| Formula | Symmetry | System | Method | Heat-capacity-weighted anharmonic linewidth (% of frequency) |
|---|---|---|---|---|
| Be4Al6O13 | I4/m | at 300 K | ML-r²SCAN+rVV10 | 0.76 |
| Ca3GaRhO6 | P-1 | at 300 K | ML-r²SCAN+U | 3.54 |